Machine-learning estimates, not calculations

diamond-cubic germanium [Fd-3m], complex of a substitutional Ga dopant and a substitutional Ba dopant by ML-predicted HSE06 → binding energy (positive if they attract) (Ba_Ge(+2) + Ga_Ge(-1) → Ba_Ge–Ga_Ge(+1)) 1.1 eV
4H-silicon carbide [P63mc], complex of a Si vacancy and substitutional Sc on the C site by estimated HSE06 → binding energy (positive if they attract) (Fermi level at the conduction band's bottom) 2.86 eV
bixbyite In2O3 [Ia-3], O on In's site next to Zr on In's site by ML-predicted HSE06 → binding energy (positive if they attract) (between neutral defects) 1.32 eV
HfO2 [Pca21], Lu on Hf's site next to N on O's site by ML-estimated HSE06 → binding energy (positive if they attract) (Fermi level at mid-gap) -0.39 eV
quartz-type germanium dioxide, complex of substitutional N on the O site and substitutional Mg on the Ge site by surrogate HSE06 → binding energy (positive if they attract) (Fermi level at the conduction band's bottom) -1.98 eV
beta-Ga2O3 [C2/m], Fe on Ga's site next to Sr on Ga's site by ML-HSE06 → binding energy (positive if they attract) (Fermi level at the host's own trapped hole's level) 0.21 eV
monoclinic InGaZnO4 (IGZO) [P2/m], complex of substitutional Re on the Ga site and substitutional Mg on the Ga site, long-range-ordered alloy by surrogate HSE06 → binding energy (positive if they attract) (between neutral defects) 2.96 eV
wurtzite gallium nitride, complex of interstitial Be and substitutional Ti on the Ga site by ML-HSE06 → binding energy (positive if they attract) (Ti_Ga(0) + Be_i(+2) + e⁻ → Ti_Ga–Be_i(+1)) 0.68 eV
c-silicon, complex of a substitutional Ti dopant and a substitutional Al dopant by ML-predicted HSE06 → binding energy (positive if they attract) (between neutral defects) 0.37 eV
zinc-blende Si0.5Ge0.5 [F-43m], complex of substitutional O on the Si site and substitutional B on the Ge site, long-range-ordered alloy by estimated HSE06 → binding energy (positive if they attract) (Fermi level at the valence band's top) 0.87 eV
diamond (carbon), complex of a substitutional Te dopant and a substitutional Al dopant by surrogate HSE06 → binding energy (positive if they attract) (Fermi level at the conduction band's bottom) 0.18 eV
HfZrO4 [Pc], Te on O's site next to interstitial Li, an ordered alloy by ML-estimated HSE06 → binding energy (positive if they attract) (Te_O(0) + Li_i(-1) → Te_O–Li_i(-1)) 0.75 eV